Rough figures, taken from calculations and perturbed at random

Crystal & Symmetry & System & Functional & Remark & Result \\
\hline
SiC & P63mc & Ti migration by the interstitial mechanism, 4H, charge +2, unpaired electrons: 2 & approximate r2SCAN meta-GGA & - & migration barrier within the (0 0 1) plane 2.72 eV \\
InGaZnO4 & P2/m & Sn on In's site next to a vacancy of Zn, an ordered alloy & approximate HSE06 hybrid DFT & Sn_In–v_Zn can rearrange into a lower defect; the host may rearrange around v_Zn(0) & complex binding energy (neutral defects, > 0 is attractive) 2.62 eV \\
anatase titania & - & N–H defect pair (N_O–H_i) & approximate HSE06 hybrid DFT & the host may rearrange around N_O–H_i(+8); N_O–H_i(+8) may not be converged; the host may rearrange around N_O(+7); N_O(+7) may not be converged & complex binding energy ((N_O-H_i)^•••••••• formed from N_O^••••••• + H_i^•, > 0 is attractive) -0.96 eV \\
copper(I) oxide & Pn-3m & Zn–Zn defect pair (ZnCu–ZnCu) & approximate HSE06 hybrid DFT & the host may rearrange around Zn_Cu–Zn_Cu(-1) & (1−/0) CTL above the VBM 2.26 eV \\
baddeleyite-type hafnia & - & Mg–Sn defect pair (MgHf–SnHf) & approximate HSE06 hybrid DFT & - & complex binding energy (neutral defects, > 0 is attractive) 0.69 eV \\
wurtzite AlN & P63mc & Si on Al's site next to Ti on Al's site & approximate HSE06 hybrid DFT & - & complex binding energy (neutral defects, > 0 is attractive) 0.9 eV \\
β-Si3N4 & P63/m & C on Si's site next to Mg on Si's site & approximate HSE06 hybrid DFT & some electrons of C_Si–Mg_Si(-4) may be the host's own; C_Si–Mg_Si(-4) may not be converged & complex binding energy ((C_Si-Mg_Si)′′′′ formed from C_Si′′ + Mg_Si′′, > 0 is attractive) -0.77 eV \\
A-lanthana & - & N–vacancy defect pair (NO–VO) & approximate HSE06 hybrid DFT & N_O–v_O(+7) has rearranged away from the named sites; N_O–v_O(+7) may not be converged; the host may rearrange around N_O(+5); N_O(+5) may not be converged; a level of N_O–v_O may be missing & complex binding energy ((N_O-Va_O)^••••••• formed from N_O^••••• + Va_O^••, > 0 is attractive) -0.75 eV \\
GaAs & F-43m & Ti migration by the interstitial mechanism, zinc-blende, charge +1, unpaired electrons: 3 & approximate HSE06 hybrid DFT & - & E_mig for 3D diffusion 1.59 eV \\
wurtzite gallium(III) nitride & P63mc & In–S defect pair (InGa–SN) & approximate HSE06 hybrid DFT & - & complex binding energy (Fermi level in the middle of the gap, > 0 is attractive) -0.14 eV \\
zinc-blende ZnSe & F-43m & Al on Zn's site next to a vacancy of Zn & approximate HSE06 hybrid DFT & the host may rearrange around Al_Zn–v_Zn(+1) & (0/1+) CTL above the VBM 0.14 eV \\
monoclinic zirconium dioxide & P21/c & Si–Ta defect pair (SiZr–TaZr) & approximate HSE06 hybrid DFT & - & complex binding energy ((Si_Zr-Ta_Zr)′ formed from Si_Zr′ + Ta_Zr^×, > 0 is attractive) 0.01 eV \\
sinoite (disilicon dinitride oxide) & - & F–vacancy defect pair (FO–VN) & approximate HSE06 hybrid DFT & F_O–v_N can rearrange into a lower defect; at or just beyond a band edge in HSE06 & (3−/2−) CTL above the VBM 6.52 eV \\
alpha-aluminum oxide & - & C–N defect pair (CO–NO) & approximate HSE06 hybrid DFT & - & (1−/0) CTL above the VBM 4.39 eV \\
h-BN & P63/mmc & Al on B's site next to a vacancy of N & approximate HSE06 hybrid DFT & Al_B–v_N(-1) has rearranged away from the named sites & (1−/0) CTL above the VBM 3.91 eV \\
zinc-blende CdTe & F-43m & interstitial H & approximate HSE06 hybrid DFT & - & (1−/1+) CTL above the VBM 1 eV \\
α-quartz SiO2 & P3221 & S on O's site next to Zr on Si's site & approximate HSE06 hybrid DFT & - & (1−/0) CTL above the VBM 6.85 eV \\
rhombohedral LaAlO3 & R-3c & N on O's site next to a vacancy of Al & approximate HSE06 hybrid DFT & N_O–v_Al(+5) may not be converged; the host may rearrange around v_Al(+2); a lower state of v_Al(+2) may be missing & complex binding energy ((N_O-Va_Al)^••••• formed from N_O^••• + Va_Al^••, > 0 is attractive) 7.11 eV \\
HZO & Pc & Ga–Y defect pair (GaHf–YZr), an ordered alloy & approximate HSE06 hybrid DFT & Ga_Hf–Y_Zr(-4) can rearrange into a lower defect; some electrons of Ga_Hf–Y_Zr(-4) may be the host's own; the host may rearrange around Ga_Hf–Y_Zr(-4) & (4−/2−) CTL above the VBM 4.94 eV \\
β-gallium(III) oxide & - & gallium–oxygen divacancy (VGa–VO) & approximate HSE06 hybrid DFT & v_Ga–v_O can rearrange into a lower defect; the host may rearrange around v_Ga(-2); v_Ga can rearrange into a lower defect & complex binding energy ((Va_Ga-Va_O)^× formed from Va_Ga′′ + Va_O^••, > 0 is attractive) 3.49 eV \\
gallium(III) phosphide & F-43m & migration of the Ti interstitial, zinc-blende, q = +1, unpaired electrons: 3 & approximate r2SCAN meta-GGA & - & E_mig for 3D diffusion 1.14 eV \\
carbon & Fd-3m & O–vacancy pair (OC–VC) & approximate HSE06 hybrid DFT & - & (1+/2+) CTL above the VBM 0.16 eV \\
hafnon (hafnium orthosilicate) & - & vacant O site (VO) & approximate HSE06 hybrid DFT & - & (2−/0) CTL below the CBM 0.8 eV \\
SiGe & F-43m & Hf migration by the interstitial mechanism, ordered zinc-blende, charge +1, unpaired electrons: 3 & approximate HSE06 hybrid DFT & If the spin changes on the way, to 1 unpaired electrons, the barrier in r2SCAN could be as low as 1.88 eV; If the spin changes on the way, to 1 unpaired electrons, the barrier in HSE06 could be as low as 1.95 eV & E_mig for 3D diffusion 2.18 eV \\